Task: estimate the ML-r²SCAN with HSE06 band edges result for the GaN(0001)–V3Pd interface (remark: this method failed a lab check).
Answer: electron barrier 0.39 eV

Q: What does ML-r²SCAN with HSE06 band edges give for the AlSb(001)–ScRu interface (remark: this method failed a lab check)?
A: The electron barrier is 0.85 eV.

Task: estimate the ML-r²SCAN with HSE06 band edges result for WB2 on GaAs(001) (remark: this method failed a lab check).
Answer: electron barrier 0.51 eV

Q: What does ML-r²SCAN with HSE06 band edges give for the N-terminated diamond(111)–Ti5Si3 interface (remark: this method failed a lab check)?
A: The electron barrier is 1.11 eV.

Task: estimate the ML-r²SCAN with HSE06 band edges result for the ZnO(10-10)–Bi interface (remark: this method failed a lab check).
Answer: electron barrier 0.13 eV

Task: estimate the ML-r²SCAN with HSE06 band edges result for the SiGe(110)–Y2Au interface (remark: this method failed a lab check).
Answer: electron barrier 0.55 eV

Task: estimate the ML-r²SCAN with HSE06 band edges result for ScGa on 4H-SiC(000-1) (remark: this method failed a lab check).
Answer: electron barrier 1.27 eV

Task: estimate the ML-r²SCAN with HSE06 band edges result for the β-Ga2O3(001)–TaRu interface (remark: this method failed a lab check).
Answer: electron barrier 0.12 eV

Task: estimate the ML-r²SCAN with HSE06 band edges result for the SiGe(110)–Nb5Si3 interface (remark: this method failed a lab check).
Answer: electron barrier 0.58 eV

Task: estimate the ML-r²SCAN with HSE06 band edges result for the Si(100)–ErGa2 interface (remark: this method failed a lab check; 4f levels left out).
Answer: electron barrier 0.18 eV

Task: estimate the ML-r²SCAN with HSE06 band edges result for the ZnTe(110)–LaCu2 interface (remark: this method failed a lab check).
Answer: electron barrier 0.72 eV

Q: What does ML-r²SCAN with HSE06 band edges give for Hf2Cu on 4H-SiC(000-1) (remark: this method failed a lab check)?
A: The electron barrier is 1.00 eV.